A fitted model's guesses for real and hypothetical materials (not calculations).

Q: What does ML-DFT-r2SCAN give for a neutral Sn vacancy in SnSbSe (P21/c, No. 14) (Sn-rich regime)?
A: The change of net moment is 0.0 μB.